These notes report only estimates from a machine-learned model of what the named methods would give, not calculations or measurements. Some random noise has been added.

The ML-predicted HSE06 functional places the neutral-state binding energy for the first-neighbour pair formed by C at an interstitial site and a single Sn atom replacing Si in silicon at 0.6 eV.
Estimated relaxed work of separation (cost per unit area of detaching the film, with the impurity on the more favourable face) for an interface holding Mn at 0.44 monolayer coverage between W(110) and CaO(110) (rock salt structure) (remark: this method failed a lab check: a work of adhesion's change between two substrates) (ML-predicted r2SCAN+rVV10): 3.2 J/m².
Question: For CuZn(110)/rock salt-type ZrN(001) with 3.2 Cl atoms per square nanometre between film and substrate (remark: this method has passed no lab check, and failed one on pairs that react), what is the interfacial work of separation (both surfaces relaxed, impurity retained by the one that binds it more strongly) in ML-predicted r2SCAN+rVV10? Answer: 0.7 J/m2.
If you need the work of separation after relaxation for Ag(001) in contact with TeO2(101) (paratellurite structure) across an interface containing Si at 1/3 monolayer coverage (remark: not checked against measurements), ML-predicted r2SCAN gives 0.22 J/m2.
Based on ML-predicted HSE06, the pairing energy (isolated neutral defects minus neutral pair, positive if bound) for substitutional Cu on the Si site and a single F interstitial in adjacent positions in the orthorhombic Si2N2O lattice is estimated at 1.7 eV.
Note on Cd(0001) in contact with B-ended HfB2(0001) (aluminium diboride structure) across an interface containing 3.9e14 atoms/cm² of N (remark: this method has passed no lab check, and failed one on pairs that react): relaxed adhesion energy (work per area to split the interface, minimized over which surface keeps the impurity) with ML-predicted r2SCAN+rVV10 is 1.51 J/m2.
The short answer is that the ML-predicted r2SCAN interface segregation energy (lowest-energy interface site minus semiconductor bulk site) for the Ta interstitial at the interface of Si(110) with an overlayer of ScIr (remark: an idealized interface) is -2.0 eV.
Note on rutile-type OsO2(110) covered first with Cl impurities at 1.0e15 cm⁻² and then with TiN(001) (remark: this method has passed no lab check, and failed one on pairs that react): separation energy per unit area (after relaxation, impurity kept on the side that minimizes the energy) with ML-predicted r2SCAN+rVV10 is 0.86 J/m².
For a system consisting of Si (Fd-3m) containing Co at an interstitial site attached to a vacant site bordered by four Ge in substitutional positions, the ML-predicted HSE06 sequential binding energy (energy with which the preformed neutral cluster holds one further neutral interstitial) is 3.6 eV.
We consider a pair of adjacent defects in SiGe comprising one H atom in place of a host Ge atom and the Li-on-Ge substitution, for which the ML-predicted HSE06 pairing energy (isolated neutral defects minus neutral pair, positive if bound) is 2.0 eV.
For HfO2 (P21/c) containing W at an interstitial site and the S_O substitutional defect as nearest neighbours, the binding energy (neutral pair relative to its separate neutral parts, positive if bound) at the ML-predicted HSE06 level of theory is 0.75 eV.
This section concerns Ag(001) on anti-anatase-type Mo2N(001) with O at a dose of 4.2e14 cm^-2 where the two meet (remark: this method has passed no lab check, and failed one on pairs that react), whose relaxed work of adhesion in ML-predicted r2SCAN+rVV10 is 1.3 J/m².
Next is a vacancy whose nearest neighbours include one Ge and three P in silicon (remark: all defects neutral), where ML-predicted HSE06 puts the total vacancy-dopant binding energy at about 5.42 eV.
Evaluating the minimum segregation energy (interface minus semiconductor interior, at the most favourable site) for the amorphous Tb2O3/Si(001) heterointerface hosting the Mn interstitial (remark: an idealized interface; a learned potential made the glass) with ML-predicted r2SCAN gives about -0.6 eV.
For an interface between La and Si(110) containing the Co interstitial (remark: an idealized interface), the solute segregation energy (energy with the dopant at its preferred interface site less that with it in the semiconductor) at the ML-predicted r2SCAN level of theory is -2.34 eV.
Question: For the Cr(110)/tungsten carbide-type TaN(10-10) boundary decorated with 1.4e15 atoms/cm² of B (remark: this method has passed no lab check, and failed one on pairs that react), what is the work of separation (relaxed, with the impurity staying on whichever surface gives the lower energy) in ML-predicted r2SCAN+rVV10? Answer: 2.1 J/m2.
The entry for As at a site normally held by Sn paired with the Sn monovacancy at nearest-neighbour distance in litharge-type SnO records the ML-predicted HSE06 pair stabilization energy (energy saved by combining two neutral defects into a neutral complex) as 0.85 eV.
In the case of SiGe containing vanadium at a site normally held by Si and an interstitial Ni atom as nearest neighbours (remark: all defects neutral), the pairwise binding energy from ML-predicted HSE06 is about 1.5 eV.
